Task: estimate the ML-HSE result for Na$_{3}$SiH$_{7}$ (C2/m, #12).
Answer: predicted band gap 3.57 eV

Task: estimate the ML-HSE result for SnKLiBr$_{6}$ (P-31c, #163).
Answer: predicted band gap 3.26 eV

Q: What does ML-HSE give for Na$_{4}$KF$_{5}$ (C2/m, #12)?
A: The predicted band gap is 8.41 eV.

Q: What does ML-HSE give for SnP$_{2}$O$_{7}$ (R-3, #148)?
A: The predicted band gap is 6.25 eV.

Task: estimate the ML-DD-r2SCANH with spin-orbit coupling result for Cs$_{2}$LiCrC$_{6}$N$_{6}$ (P2$_{1}$/c, #14).
Answer: predicted band gap 6.70 eV

Q: What does ML-HSE give for Ba$_{3}$SbO$_{6}$ (P2$_{1}$/c, #14)?
A: The predicted band gap is 0.00 eV.

Q: What does ML-HSE give for Nb$_{2}$AuS$_{4}$ (P3m1, #156)?
A: The predicted band gap is 0.00 eV.

Task: estimate the ML-G0W0 with spin-orbit coupling result for Au$_{3}$Ca$_{2}$CsO$_{3}$ (P2/m, #10).
Answer: predicted band gap 2.15 eV

Q: What does ML-HSE give for Ca2MgGa4P6 (P-6)?
A: The predicted band gap is 1.47 eV.

Q: What does ML-HSE give for SnBr$_{2}$ (Fd-3m, #227)?
A: The predicted band gap is 2.98 eV.

Task: estimate the ML-HSE result for SnCa$_{3}$N$_{3}$ (R-3, #148).
Answer: predicted band gap 1.46 eV

Task: estimate the ML-HSE06+D3 result for V4FeB2P2 (Cmce).
Answer: predicted band gap 0.00 eV